Estimated by a model fitted to DFT

formula; space group; case; theory; remark; result
HfO2; Pca21; Li on Hf's site next to Nb on Hf's site; estimated HSE06; shallow levels aren't counted; (2-/3-) triple acceptor level above the valence band 4.44 eV
4H-silicon carbide; -; Bi_{C}-H_{i} pair; surrogate HSE06; shallow levels aren't counted; (2+/0) transition level below the conduction band 1.87 eV
wurtzite zinc oxide; -; N_{i} diffusion, triply positive; ML-estimated r2SCAN; -; migration barrier 1.46 eV
alpha-Al2O3; R-3c; Ge on Al's site next to interstitial F; estimated HSE06; -; pair binding energy (> 0 is attractive) for (Ge_{Al}–F_{i})^• formed from Ge_{Al}^• + F_{i}^× 0.02 eV
diamond-cubic Ge; Fd-3m; B on Ge's site next to interstitial F; ML-estimated HSE06; -; pair binding energy (> 0 is attractive) for Fermi energy at mid-gap 0.21 eV
diamond cubic silicon; Fd-3m, No. 227; Fe_{Si}-Pt_{Si} pair; ML-estimated HSE06; -; pair binding energy (> 0 is attractive) for (Fe_{Si}–Pt_{Si})^•• formed from Fe_{Si}^• + Pt_{Si}^• 0.5 eV
Y3Al5O12; Ia-3d; Ga migration by the interstitial mechanism, garnet, charge +3; estimated r2SCAN; -; migration barrier 0.89 eV
beta-silicon nitride; P63/m, No. 176; Zn_{Si}-V_{N} pair; ML-HSE06; shallow levels aren't counted; (2-/3-) triple acceptor level above the valence band 4.87 eV
monoclinic gallium oxide; -; Cl_{O}-Be_{i} pair; ML-estimated HSE06; -; pair binding energy (> 0 is attractive) for (Cl_{O}–Be_{i})^• formed from Cl_{O}^• + Be_{i}^× 0.05 eV
ZB indium phosphide; -; Ag_{In}-Si_{In} pair; ML-estimated HSE06; -; pair binding energy (> 0 is attractive) for (Ag_{In}–Si_{In})^• formed from Ag_{In}^× + Si_{In}^• 0.25 eV
α-quartz silica; P3221, No. 154; P_{Si}-K_{i} pair; ML-HSE06; -; pair binding energy (> 0 is attractive) for neutral defects 3.98 eV
hexagonal lanthanum oxide; -; P_{i} diffusion, triply positive; surrogate HSE06; -; migration barrier 1.88 eV
rhombohedral lanthanum aluminate; -; Ge_{La}-Y_{Al} pair; ML-predicted HSE06; -; pair binding energy (> 0 is attractive) for (Ge_{La}–Y_{Al})′ formed from Ge_{La}′ + Y_{Al}^× 0.41 eV
hexagonal gallium nitride; -; Mo_{Ga}-Li_{i} pair; ML-HSE06; -; pair binding energy (> 0 is attractive) for Fermi energy at mid-gap -0.29 eV
monoclinic ZrO2; P21/c; Cu on Zr's site next to interstitial O; ML-predicted HSE06; shallow levels aren't counted; (4-/5-) transition level above the valence band 3.51 eV
tetragonal strontium titanate; I4/mcm, No. 140; Mg_{Ti}-Si_{Ti} pair; ML-predicted HSE06; -; pair binding energy (> 0 is attractive) for neutral defects 0.29 eV